Surrogate-model predictions for materials that may not exist (not first-principles results)

compound & symmetry & system & functional & formation energy of a close antisite pair [eV] \\
\hline
CaY2O4 & Fd-3m & calcium–yttrium anti-site defect pair, charge: 0 & ML-r²SCAN & 0.63 \\
Ta5In2 & Ibam & indium–tantalum anti-site defect pair, charge: 0 & ML-r²SCAN & 0.89 \\
copper indium telluride & P-4m2 & copper–indium anti-site defect pair, charge: 0 & ML-r²SCAN & 0.67 \\
LaZn & Cmcm & zinc–lanthanum anti-site defect pair, charge: 0 & ML-r²SCAN & 2.24 \\
Sc2CuGe2P2Rh & Immm & germanium–rhodium anti-site defect pair, charge: 0 & ML-r²SCAN & 1.43 \\
Pt4AgAu4 & I4/mmm & gold–platinum anti-site defect pair, charge: 0 & ML-r²SCAN & -0.04 \\
Zn5Se4S & Immm & S and Se on each other's sites, charge: 0 & ML-r²SCAN & -0.16 \\
PdPo2 & P-3m1 & palladium–polonium anti-site defect pair, charge: 0 & ML-r2SCAN+rVV10 & 1.96 \\
Ti7MoSe16 & P-6m2 & molybdenum–titanium anti-site defect pair, charge: 0 & ML-r2SCAN+rVV10 & 0.20 \\
Zr4Co4Si7 & I4/mmm & cobalt–silicon anti-site defect pair, charge: 0 & ML-r²SCAN & 1.85 \\
MoTi5P5 & C2/m & molybdenum–titanium anti-site defect pair, charge: 0 & ML-r²SCAN & 0.23 \\
SrCuAlS3 & P21/m & aluminum–copper anti-site defect pair, charge: 0 & ML-r²SCAN & 1.40 \\
BaRh2Si2 & I4/mmm & silicon–rhodium anti-site defect pair, charge: 0 & ML-r²SCAN & 4.06 \\
Ta5Tc7Ge15 & P6222 & germanium–technetium anti-site defect pair, charge: 0 & ML-r²SCAN & 2.54 \\
TbRu2P2 & I4/mmm & Tb and Ru on each other's sites, charge: 0 & ML-r²SCAN & 5.32 \\
titanium diboride & P6/mmm & boron–titanium anti-site defect pair, charge: 0 & ML-r²SCAN & 12.47 \\
Rb2HfPdBr8 & P42/mnm & rubidium–hafnium anti-site defect pair, charge: 0 & ML-r2SCAN+rVV10 & 3.10 \\
GeTe & Fm-3m & Ge and Te on each other's sites, charge: 0 & ML-r2SCAN+rVV10 & 1.24 \\
Rb4Hf5O12 & P-3m1 & rubidium–hafnium anti-site defect pair, charge: 0 & ML-r²SCAN & 4.23 \\
Ti2Co3Ga & P-3m1 & cobalt–titanium anti-site defect pair, charge: 0 & ML-r²SCAN & 1.79 \\
Y3Sc3In10 & R-3m & indium–scandium anti-site defect pair, charge: 0 & ML-r²SCAN & 1.10 \\
Pd2MnAl & I4mm & Pd and Mn on each other's sites, charge: 0 & ML-r²SCAN & 0.43 \\
Ti4Cu2In5 & P2/m & In and Cu on each other's sites, charge: 0 & ML-r²SCAN & 1.20 \\
Ba8CuAu2 & C2/m & gold–copper anti-site defect pair, charge: 0 & ML-r²SCAN & -0.07 \\